Surrogate-model predictions

beta-Ga2O3 (space group C2/m), Fe_Ga-Na_Ga pair
functional: ML-estimated HSE06
binding energy (positive if they attract) (Fe_Ga(0) + Na_Ga(-1) → Fe_Ga–Na_Ga(-1)): 0.48 eV

bulk 2H-MoS2, Ge-on-Mo substitution and O on the S sublattice side by side
functional: ML-estimated HSE06
remark: shallow levels aren't counted
-1/-2 level, VBM-referenced: 0.76 eV

θ-Al2O3 (space group C2/m), Sn on Al's site next to interstitial Be
functional: ML-estimated HSE06
binding energy (positive if they attract) (Fermi level at mid-gap): -1.13 eV

germanium, Te substituting for Ge and the In_Ge substitutional defect side by side
functional: surrogate HSE06
binding energy evaluated at mid-gap: 0.89 eV

zinc-blende GaAs, +2 state of Ni_i
functional: ML-predicted r2SCAN
rate-limiting migration barrier: 0.69 eV

bixbyite Y2O3, Zr on Y's site next to interstitial Mn
functional: ML-estimated HSE06
binding energy (attraction positive) for Zr_Y(+1) + Mn_i(+1) → Zr_Y–Mn_i(+2): 0.01 eV

hexagonal GeO2, C on Ge's site next to interstitial Co
functional: ML-estimated HSE06
E_B (neutral): 1.23 eV

polar orthorhombic HfO2, Ti on Hf's site next to interstitial Cr
functional: estimated HSE06
association energy for Ti_Hf(0) + Cr_i(+1) → Ti_Hf–Cr_i(+1): 0.55 eV

bixbyite In2O3, W_In-Mn_i complex
functional: ML-HSE06
remark: shallow levels aren't counted
+3/+2 ionization level above the VBM: 2.2 eV

4H-SiC (space group P63mc), O on C's site next to Sc on Si's site
functional: estimated HSE06
neutral-state association energy: 3.86 eV

InP (space group F-43m), S in interstitial configuration carrying total charge -2, zinc-blende
functional: ML-predicted r2SCAN
migration barrier: 1.13 eV

CdTe (space group F-43m), vacancy-assisted S on Te sites (with V_Te), q = +2, zinc-blende
functional: estimated r2SCAN
migration barrier: 1.15 eV